# Values estimated by a neural network for real and hypothetical materials

Calculations on gallium yttrium strontium oxynitride glass (Y/(Ga+Y+Sr) = 0.34, Sr/(Ga+Y+Sr) = 0.24, N/(N+O) = 0.25) with ML-r2SCAN meta-GGA (remark: a learned potential made the glass) yield a formation energy E$_f$ of -2.43 eV atom⁻¹. Calculations on Si$_{0.09}$As$_{0.03}$Sb$_{0.39}$Se$_{0.49}$ glass with ML-r2SCAN+D3 (remark: a learned potential made the glass) yield a formation energy E$_f$ of -0.17 eV atom⁻¹. Calculations on Al$_{0.14}$Ge$_{0.32}$Te$_{0.46}$Se$_{0.08}$ glass with ML-r2SCAN+D3 (remark: a learned potential made the glass) yield a formation energy E$_f$ of -0.13 eV atom⁻¹. Calculations on Al$_{0.76}$Si$_{0.14}$Y$_{0.1}$O$_{1.57}$ glass with ML-r2SCAN meta-GGA (remark: a learned potential made the glass) yield a formation energy E$_f$ of -3.16 eV atom⁻¹.